Estimates, from a fitted model

# ML-estimated bandgap [electron-volts]; ML-estimated heat of formation [eV/atom]; ML-estimated Debye temperature [K]; ML-estimated melting point [K]; ML-estimated dielectric constant
Cu1 N2 Zr1 (No. 166), 1.4 -0.95 461 1900 29.5
Na2Ge0.02Si1.98Hg3S8, 2.9 -0.73 195 920 13.0
cesium hexachlororuthenate, 1.7 -1.54 133 750 6.0
Ba1 Na1 S9 Y5, 2.5 -2.31 297 1800 16.0
Rb1 Se2 Y1, 3.2 -2.00 236 1700 10.5
B1 O7 Si2 Tb1, 7.3 -3.30 591 1700 7.9
rubidium orthoarsenate, 4.9 -1.96 229 1200 7.3
Cs2Zn0.37Hg5.63S7, 1.7 -0.56 149 960 15.8
LiGa0.57In0.43Se2, 2.8 -1.02 245 1100 8.5
Y0.3Al0.7N, 4.1 -1.65 655 2200 15.3
Se4 Si1 Zr1, 1.6 -1.03 224 1300 13.7
Cs2La2Ti3O10, 3.5 -3.29 388 1700 66
As1 Ba1 K1 S4 (No. 62), 2.9 -1.22 199 1000 10.0
Gd0.05Ce0.95TmS3, 1.3 -2.39 282 1900 19.3
K1 P2 Pr1 S6, 3.1 -1.19 231 1100 10.9
Nb2 Rb4 S11, 2.3 -1.04 186 950 7.9
Al3 Cu1 K2 Te6, 1.9 -0.80 180 1100 9.6
KNa8(B7O12)3, 4.8 -2.61 484 1000 5.2
La3ScSeO9, 4.2 -3.13 425 1900 17.7
Ce0.05Y0.95V3O9, 2.7 -2.72 372 1300 11.0
Gd2Ti2Se2O5, 1.2 -3.07 347 1900 30.9
Cs0.2K3.8V2O7, 3.3 -2.38 284 1100 7.5
Ni0.99Co0.01I2, 2.2 -0.33 138 910 6.8
Cr2 Ga1 O8 Tl1, 2.2 -1.67 295 1100 10.2
Hg4As2Br3 (Pa-3), 1.7 -0.37 125 590 18.2
Ag2GeSe4Sr, 1.4 -0.77 176 1100 13.2
Al2Te0.22S2.78, 3.5 -1.32 340 1400 8.4
Cs3 P2 Se11, 2.2 -0.61 129 740 8.2
K2 O3 Pt1, 1.4 -1.26 294 1200 8.2
K1 S4 Si1 Y1, 3.6 -1.66 261 1300 10.1
Ba2 Na1 O8 Ta1 Yb2, 4.0 -3.36 368 2200 22.4
CdGeAs0.6P1.4, 1.5 -0.16 305 1000 13.7